Estimated by a model fitted to DFT

{"compound": "orthorhombic HfSi₂ (010)/hexagonal CdSe (112̄0) interface", "method": "surrogate r²SCAN+rVV10", "remark": "this method failed a lab check: work of separation", "interfacial work of separation [J/m2]": 1.5}
{"compound": "hexagonal AuSn (101̄1)/cubic NiMnSb (100) interface", "method": "surrogate r²SCAN+rVV10", "interfacial work of separation [J/m2]": 2.4}
{"compound": "Fm-3m SrTe(100) on Pnma P2O5(100)", "method": "surrogate r²SCAN+rVV10", "interfacial work of separation [J/m2]": 0.4}
{"compound": "β-In₂S₃ (001)/tetragonal Ba₄Sb₂O (001) interface", "method": "surrogate r²SCAN+rVV10", "interfacial work of separation [J/m2]": 0.9}
{"compound": "cubic CaO (100)/monoclinic GeS₂ (001) interface", "method": "surrogate r²SCAN+rVV10", "interfacial work of separation [J/m2]": 0.4}
{"compound": "cubic ZrRu (110)/cubic MgSe₂ (110) interface", "method": "surrogate r²SCAN+rVV10", "remark": "this method failed a lab check: work of separation", "interfacial work of separation [J/m2]": 2.8}
{"compound": "Cmcm YGe3(001) on Fm-3m VN(100)", "method": "surrogate r²SCAN+rVV10", "interfacial work of separation [J/m2]": 1.4}
{"compound": "cubic Ir (111)/cubic LuS (100) interface", "method": "surrogate r²SCAN+rVV10", "interfacial work of separation [J/m2]": 3.3}